Surrogate-model predictions

[estimated DFT-HSE06] 4H-SiC (space group P63mc), Zr–vacancy pair moving on the Si sublattice, q=0: migration barrier = 5.51 eV